# Neural-network predictions for known or invented materials (not calculations)

## Na(N2H4)2(BH4) (space group Cc)
ML-r²SCAN results
atomisation energy per atom: 3.34 eV/atom

## Lu2SnSb3 (space group P21/m, monoclinic)
ML-r²SCAN+rVV10 results
atomisation energy per atom: 4.28 eV/atom

## La4HfN3 (space group Amm2, orthorhombic)
ML-r²SCAN results
atomisation energy per atom: 5.78 eV/atom

## Th2Ir4AlGe3 (space group P-4m2, tetragonal)
ML-r²SCAN results
atomisation energy per atom: 6.48 eV/atom

## Rb2NaCo(CN)6 (space group P21/c)
ML-r²SCAN results
atomisation energy per atom: 5.31 eV/atom

## Y2Co2Se5 (space group C2/m, monoclinic)
ML-r²SCAN+rVV10 results
atomisation energy per atom: 4.84 eV/atom

## In4RhPt6Ge6 (space group Im-3m)
ML-r²SCAN results
atomisation energy per atom: 4.68 eV/atom

## TbSc7Fe8Sn16Pd32 (space group F-43m, cubic)
ML-r²SCAN results
atomisation energy per atom: 4.54 eV/atom

## HfGa4Rh (space group Pmma)
ML-r²SCAN results
atomisation energy per atom: 4.31 eV/atom

## ZnIn4Sb4N (space group Imm2, orthorhombic)
ML-r²SCAN results
atomisation energy per atom: 2.71 eV/atom

## K2ZrSnS4 (space group P2/m, monoclinic)
ML-r²SCAN+rVV10 results
atomisation energy per atom: 4.38 eV/atom

## YSiBiW3O14 (space group P21/c, monoclinic)
ML-r²SCAN results
atomisation energy per atom: 6.27 eV/atom

## Au3Bi (space group P4/nmm, tetragonal)
ML-r²SCAN results
atomisation energy per atom: 3.08 eV/atom

## Al2InFe2SnAu2 (space group P2/m, monoclinic)
ML-r²SCAN results
atomisation energy per atom: 3.74 eV/atom

## Y6Te2Se (space group C2/m)
ML-r²SCAN+rVV10 results
atomisation energy per atom: 4.97 eV/atom

## Sr2Mg2In3Ag5Sn (space group P4/mmm, tetragonal)
ML-r²SCAN results
atomisation energy per atom: 2.72 eV/atom